Machine-learning estimates, not calculations

film of CsCl-type ThTe (111) on fluorite-type DyH₂ (111) by estimated r2SCAN+rVV10 → work of separation 1.3 J/m²
Ta(110) on LaGaO3(010) (orthorhombic perovskite structure) by estimated r2SCAN+rVV10 (remark: this method failed a lab check: a work of adhesion's change between two substrates) → work of separation 3.54 J/m²
film of monoclinic Ir₄Si₅ (001) on L21 Co₂FeAl (111) by estimated r2SCAN+rVV10 → work of separation 4.57 J/m²
Ag (111) on a Li-terminated γ-LiAlO2-type LiAlO₂ (101) substrate by estimated r2SCAN+rVV10 (remark: this method failed a lab check: a work of adhesion's change between two substrates) → work of separation 0.52 J/m²